Q: What does ML-DFT (r2SCAN) give for Mn5NaBr2 in I4/mmm?
A: The magnetic moment is 0.001 μB per atom.

Task: estimate the ML-r2SCAN+rVV10 result for PbTi4O10 in Pnnm.
Answer: magnetic moment 0.000 μB per atom

Q: What does ML-DFT (r2SCAN) give for ScTiFe10Co in Imm2?
A: The magnetic moment is 1.914 μB per atom.

Task: estimate the ML-hybrid DFT (HSE06) result for Sn12Ge2IrZrO32 in Fmmm.
Answer: magnetic moment 0.002 μB per atom

Q: What does ML-DFT (r2SCAN) give for YPdNbO6 in P2_1/c?
A: The magnetic moment is 0.000 μB per atom.

Task: estimate the ML-r2SCANh result for Ag8Mn7OSe8S8 in C2.
Answer: magnetic moment 0.656 μB per atom

Q: What does ML-DFT (r2SCAN) give for Sn4V2O in Fd-3m?
A: The magnetic moment is 0.000 μB per atom.

Task: estimate the ML-DFT (r2SCAN) result for HoN in Fm-3m (remark: 4f moments left out).
Answer: magnetic moment 0.000 μB per atom